Machine-learning estimates, not calculations

| crystal | method | work of separation [J/m²] |
|---|---|---|
| Zr2Si(211) grown on TbHg(110) | estimated r2SCAN+rVV10 | 2.5 |